Ba2Ta2O7 (space group Cmcm), Li interstitial defect by an ML model of the study of a defect (r2SCAN, against HSE06's band edges) (remark: further charges may be stable) => mid-gap defect formation energy in the most favourable chemical-potential limit -1.48 eV
BeCdSn2As4 (space group I-4), Mg atom occupying a Sn lattice site, in the growth environment that most promotes this defect by ML-r2SCAN+rVV10 with HSE06 band edges (remark: further charges may be stable) => midgap formation energy 0.98 eV
ScAsS3 (space group Pnma), Ca atom occupying a Sc lattice site, in the growth environment that most promotes this defect by ML-r2SCAN+rVV10 with HSE06 band edges (remark: further charges may be stable) => midgap formation energy 0.99 eV
Mg2GeO4 (space group P4122), interstitial Ge, in the growth that favours it most by ML-r2SCAN with HSE06 band edges (remark: further charges may be stable) => midgap formation energy 3.49 eV